Machine-learning estimates, not calculations

Pd4Se (001) covered by Ag (100)
functional: ML-r²SCAN+rVV10
work of separation: 2.7 J/m²

I4/mcm Ir3Si(101) on P42/mmc PtS(112)
functional: ML-r²SCAN+rVV10
remark: this method failed a lab check: work of separation
work of separation: 2.68 J/m²